Machine-learning estimates, not calculations

We ran estimated r2SCAN+rVV10 on a film of YRh2(111) on Fe3C(010) and found that its work of separation is 3.51 J/m². When Fd-3m YPt2(110) on P42/mnm IrO2(100) is calculated with estimated r2SCAN+rVV10, the work of separation is 3.89 J/m². When a film of TiAl3(001) on Ru(0001) is calculated with estimated r2SCAN+rVV10, the work of separation is 4.81 J/m². When P4/nmm HfSiS(001) on Fd-3m LiGa(100) is calculated with estimated r2SCAN+rVV10, the work of separation is 0.53 J/m². We ran estimated r2SCAN+rVV10 on a film of LaCuO3(01-12) on CsPbF3(100) (remark: this method failed a lab check: work of separation) and found that its work of separation is 1.02 J/m². When P63/mmc AuSn(10-10) on P-3m1 Ti2O(10-10) is calculated with estimated r2SCAN+rVV10, the work of separation is 3.21 J/m². We ran estimated r2SCAN+rVV10 on a film of hexagonal YSi2(11-20) on Ag2O3(110) (remark: this method failed a lab check: work of separation) and found that its work of separation is 6.34 J/m². We ran estimated r2SCAN+rVV10 on a film of BaSe(100) on Ag2SiS3(001) and found that its work of separation is 0.75 J/m². When a film of Ni3Si(110) on RbAlF4(001) is calculated with estimated r2SCAN+rVV10 (remark: this method failed a lab check: work of separation), the work of separation is 0.24 J/m². When Pm-3m AuZn(110) on Fm-3m YH2(111) is calculated with estimated r2SCAN+rVV10, the work of separation is 1.99 J/m². When a film of Ca2SnO4(010) on BP(111)B is calculated with estimated r2SCAN+rVV10, the work of separation is 2.73 J/m². We ran estimated r2SCAN+rVV10 on a film of BiNbO4(010) on ZnSe(110) and found that its work of separation is 0.44 J/m². We ran estimated r2SCAN+rVV10 on a film of NbRu(101) on BP(100) (remark: this method failed a lab check: work of separation) and found that its work of separation is 4.23 J/m². When a film of MnBi(10-10) on PtGe2(101) is calculated with estimated r2SCAN+rVV10, the work of separation is 1.5 J/m². We ran estimated r2SCAN+rVV10 on a film of Ru4Si3(001) on rhombohedral LaAlO3(01-12) (remark: this method failed a lab check: work of separation) and found that its work of separation is 1.57 J/m². When P42/n Zr3Ge(100) on Pm-3m TmMg(100) is calculated with estimated r2SCAN+rVV10, the work of separation is 2.79 J/m².